Machine-learning estimates, not calculations

[ML-predicted r2SCAN] bixbyite diindium trioxide, diffusion of In-site Lu via In vacancies, -3 charge state: migration barrier = 2.54 eV
[ML-HSE06] zinc-blende gallium(III) antimonide, diffusion of Ga-site Nb via Ga vacancies, +1 charge state: migration barrier = 1.8 eV